Estimates, from a fitted model

The ML-estimated refractive index of CdTa2O6 is 2.1 at ambient temperature.
The ML-estimated refractive index of BrCCaK<sub>2</sub>O<sub>3</sub> (C2/m) is 1.6 at ambient temperature.
The ML-estimated refractive index of Ni2P0.06Te2.94O8 is 2.1 at ambient temperature.
The ML-estimated refractive index of Ti<sub>0.66</sub>Fe<sub>0.34</sub>O<sub>1.9009</sub> is 2.4 at ambient temperature.